Machine-learning estimates for materials that may not exist

RbCu9Sn4 in R-3m by ML-r2SCAN => shear modulus of elasticity 32.7 GPa
Mn3 N16 Zr9 in P42/mmc, tetragonal by ML-PBEsol => shear modulus of elasticity 125 GPa
MgGeF6·6H2O in P21/c by ML-r²SCAN+rVV10 => shear modulus of elasticity 13.9 GPa
Pd1 Y1 Zn2 in Pmmn, orthorhombic by ML-r2SCAN => shear modulus of elasticity 31.3 GPa
ErCs3S3 in R-3 by ML-r2SCAN => shear modulus of elasticity 8.9 GPa
Cs1 F1 O2 Zn1 in Cmcm, orthorhombic by ML-r²SCAN+U => shear modulus of elasticity 12.7 GPa
In1 Te2 in R-3m, rhombohedral by ML-r2SCAN => shear modulus of elasticity 7.6 GPa
K1 Rh5 S8 in C2/m, monoclinic by ML-r2SCAN => shear modulus of elasticity 33.8 GPa
O5 Pb4 Te1 in I4/mmm, tetragonal by ML-r²SCAN+U => shear modulus of elasticity 20.5 GPa
I2 Po1 Te15 in P21/m, monoclinic by ML-r2SCAN => shear modulus of elasticity 7.5 GPa
Mg1 O4 Sn1 Zr1 in C2/m, monoclinic by ML-r²SCAN+rVV10 => shear modulus of elasticity 37.2 GPa
rubidium auride oxide in P63/mmc, hexagonal by ML-r2SCAN => shear modulus of elasticity 6.0 GPa
Al1 Na1 O6 Si2 in C2/c, monoclinic by ML-r2SCAN => shear modulus of elasticity 92 GPa
Pd2 Ru1 Sr4 Zn1 in R-3m, rhombohedral by ML-r2SCAN => shear modulus of elasticity 18.4 GPa
Ba3 Hg1 O9 Ru2 in P63/mmc, hexagonal by ML-r2SCAN => shear modulus of elasticity 35.7 GPa
Be1 Pr24 Si7 in P4/mmm, tetragonal by ML-PBEsol => shear modulus of elasticity 25.7 GPa